These calculated values have been blurred a little, so none is exact

{"formula": "alpha-quartz SiO2", "case": "C on the O site next to Ge replacing a Si atom", "xc": "approximate HSE06", "remark": "C_O–Ge_Si(+2) has rearranged away from the named sites; C_O–Ge_Si can rearrange into a lower defect", "+2/0 level, VBM-referenced [eV]": 2.85}
{"formula": "polar orthorhombic HfO2", "case": "La_Hf-N_O pair", "xc": "approximate HSE06", "+2/+1 ionization level above the VBM [eV]": 2.18}
{"formula": "bixbyite Sc2O3", "case": "complex of an oxygen vacancy and a vacant scandium site", "xc": "approximate HSE06", "-2/-3 level, VBM-referenced [eV]": 5.55}
{"formula": "rutile SnO2", "case": "nearest-neighbor pair of Sb in place of one Sn atom and N at an O site", "xc": "approximate HSE06", "+1/0 charge-state transition energy above the VBM [eV]": 2.32}
{"formula": "HfZrO4", "sg": "Pc", "case": "Sc on Hf's site next to Sc on Hf's site, an ordered alloy", "xc": "approximate HSE06", "(0/-2) level measured from the valence band maximum [eV]": 1.09}
{"formula": "wurtzite AlN", "sg": "P63mc", "case": "one Ge atom in place of a host Al atom and an empty N lattice site on neighbouring sites", "xc": "approximate HSE06", "transition level above valence band (+1/0) [eV]": 3.63}
{"formula": "diamond (C)", "case": "O replacing a C atom", "xc": "approximate HSE06", "ε(+1/0) above the valence band maximum [eV]": 2.47}
{"formula": "β-Ga2O3", "case": "N on O's site next to Sn on Ga's site", "xc": "approximate HSE06", "transition level above valence band (+2/+1) [eV]": 1.57}
{"formula": "2H-WS2", "sg": "P63/mmc", "case": "Ta_W-V_W pair", "xc": "approximate HSE06", "-1/-2 level, VBM-referenced [eV]": 0.65}
{"formula": "cubic Y2O3", "sg": "Ia-3", "case": "first-neighbour pair formed by Zr at a site normally held by Y and F substituting for O", "xc": "approximate HSE06", "(+2/+1) level measured from the valence band maximum [eV]": 4.31}
{"formula": "hafnon, HfSiO4", "case": "Al substituting for Si paired with substitutional Ti on the Hf sublattice", "xc": "approximate HSE06", "ε(0/-1) above the valence band maximum [eV]": 1.04}
{"formula": "4H-SiC", "sg": "P63mc", "case": "Si substituting for C directly beside substitutional Cl on the C site", "xc": "approximate HSE06", "transition level above valence band (0/-1) [eV]": 3.34}